Formula; Space group; System; Method; Defect formation enthalpy ΔHf [eV]
orthorhombic Ba4Ir3S10; Cmce; neutral Ir vacancy (V_Ir), Ir-rich chemical potentials; ML-r²SCAN; 1.3
cubic TaIn3; Pm-3m; neutral In vacancy (V_In), In-rich chemical potentials; ML-r²SCAN; -0.2
orthorhombic Dy(SO3)Cl; Pnma; neutral S vacancy (V_S), S-rich chemical potentials; ML-r²SCAN; 5.7
orthorhombic Ti3Rh; Pmmn; neutral Ti vacancy (V_Ti), Ti-rich chemical potentials; ML-r²SCAN; 2.1